Learned estimates of DFT results for materials that may not exist (not calculations).

Q: What does ML-r²SCAN with HSE06 band edges give for F_{O} in pentalithium aluminate (Li5AlO4) (space group Pbca) (growth conditions most conducive to defect formation) (remark: further charges may be stable)?
A: The formation energy at the VBM for charge state -1 is 8.01 eV.

Task: estimate the ML-r²SCAN with HSE06 band edges result for Zr_{Mo} in Zr2MoO4(AsO4)2 (space group Pbcn) (growth conditions most conducive to defect formation) (remark: further charges may be stable).
Answer: formation energy at the VBM for charge state -1 6.90 eV

Task: estimate the ML-r²SCAN+rVV10 with HSE06 band edges result for Ag vacancy in Ag2CaGeTe3Se (space group Cm) (in the growth that favours it most) (remark: further charges may be stable).
Answer: formation energy at the VBM for charge state -1 0.43 eV

Q: What does ML-r²SCAN with HSE06 band edges give for Pb_{Bi} in Bi7Ta3O18 (space group P1) (growth conditions most conducive to defect formation) (remark: further charges may be stable)?
A: The formation energy at the VBM for charge state -1 is 1.90 eV.

Q: What does ML-r²SCAN with HSE06 band edges give for interstitial H in Zn4O(AsO4)2 (space group P21/c) (in the growth that favours it most) (remark: further charges may be stable)?
A: The formation energy at the VBM for charge state -1 is 5.28 eV.

Task: estimate the ML-r²SCAN with HSE06 band edges result for V on Y's site in La2YGa5O12 (space group P21/m) (in the growth that favours it most) (remark: further charges may be stable).
Answer: formation energy at the VBM for charge state -1 5.07 eV

Task: estimate the ML-r²SCAN with HSE06 band edges result for Y vacancy in Y7V8WO32 (space group I-4) (in the growth that favours it most) (remark: further charges may be stable).
Answer: formation energy at the VBM for charge state -1 4.77 eV

Task: estimate the ML-r²SCAN with HSE06 band edges result for F_{O} in Ba4Ta2O9 (space group P6_3/m) (growth conditions most conducive to defect formation) (remark: further charges may be stable).
Answer: formation energy at the VBM for charge state -1 6.20 eV

Q: What does ML-r²SCAN with HSE06 band edges give for a vanadium-for-aluminum substitution in BABF (BaAl(BO3)F2) (space group P-62c) (growth conditions most conducive to defect formation) (remark: further charges may be stable)?
A: The formation energy at the VBM for charge state -1 is 6.61 eV.

Task: estimate the ML-r²SCAN with HSE06 band edges result for Li_{Mg} in huntite CaMg3(CO3)4 (growth conditions most conducive to defect formation) (remark: further charges may be stable).
Answer: formation energy at the VBM for charge state -1 2.78 eV

Q: What does ML-r²SCAN with HSE06 band edges give for La_{Sr} in Sr4Nb2O9 (space group P6_3/m) (growth conditions most conducive to defect formation) (remark: further charges may be stable)?
A: The formation energy at the VBM for charge state -1 is 5.26 eV.

Task: estimate the ML-r²SCAN with HSE06 band edges result for F_{S} in Ag2CdSnSe3S (space group Cm) (growth conditions most conducive to defect formation) (remark: further charges may be stable).
Answer: formation energy at the VBM for charge state -1 2.14 eV

Task: estimate the ML-r²SCAN with HSE06 band edges result for Li_{Zn} in CZGS (Cu2ZnGeS4) (space group I-42m) (growth conditions most conducive to defect formation) (remark: further charges may be stable).
Answer: formation energy at the VBM for charge state -1 0.83 eV

Q: What does ML-r²SCAN with HSE06 band edges give for Sb_{Ta} in Ag2TaSbO6 (space group Fm-3m) (growth conditions most conducive to defect formation) (remark: further charges may be stable)?
A: The formation energy at the VBM for charge state -1 is 3.51 eV.

Q: What does ML-r²SCAN+rVV10 with HSE06 band edges give for interstitial H in Zn2P2S6 (space group C2/m) (in the growth that favours it most) (remark: further charges may be stable)?
A: The formation energy at the VBM for charge state -1 is 3.44 eV.

Task: estimate the ML-r²SCAN with HSE06 band edges result for H_{Se} in antimony triselenide (Sb2Se3) (space group Pccn) (growth conditions most conducive to defect formation) (remark: further charges may be stable).
Answer: formation energy at the VBM for charge state -1 2.10 eV